Estimated by a model fitted to DFT

Ni(001) bonded to MgSiN2(100) by ML-estimated r²SCAN+rVV10 (remark: this method failed its lab check) => work of separation 2.6 J/m2
SrNbO3(100) on Pt(100) by ML-estimated r²SCAN+rVV10 => work of separation 3.8 J/m2
TiN(001) on Sr-ended SrZrO3(010) (orthorhombic perovskite structure) by ML-estimated r²SCAN+rVV10 (remark: this method failed a lab check: a work of adhesion's change between two substrates) => work of separation 1.1 J/m2
TiRu(100) on hexagonal CdSe(11-20) by ML-estimated r²SCAN+rVV10 (remark: this method failed a lab check: work of separation) => work of separation 2 J/m2
Lu(10-10) on Pb2OClF(010) by ML-estimated r²SCAN+rVV10 (remark: this method failed a lab check: work of separation) => work of separation 1.3 J/m2
I4/m Ti4O5(101) on Cmcm BaCu4S3(010) by ML-estimated r²SCAN+rVV10 (remark: this method failed a lab check: work of separation) => work of separation 1.7 J/m2
P63/mmc PtSb(10-10) on Fd-3m ZnAl2O4(110) by ML-estimated r²SCAN+rVV10 (remark: this method failed a lab check: work of separation) => work of separation 1.1 J/m2
SrTl(100) on CaHCl(001) by ML-estimated r²SCAN+rVV10 (remark: this method failed a lab check: work of separation) => work of separation 0.3 J/m2
Nb3Pt(110) on PbSe(110) by ML-estimated r²SCAN+rVV10 (remark: this method failed a lab check: work of separation) => work of separation 2.5 J/m2
Cmcm ScSi(010) on P-4m2 Si3Ge(112) [diamond structure (110)] by ML-estimated r²SCAN+rVV10 (remark: this method failed a lab check: work of separation) => work of separation 2.1 J/m2
Pt3Ge2(101) on CuSbS2(100) by ML-estimated r²SCAN+rVV10 (remark: this method failed a lab check: work of separation) => work of separation 1.2 J/m2
Pm-3m VIr3(111) on Im-3m Nb(111) by ML-estimated r²SCAN+rVV10 => work of separation 4.6 J/m2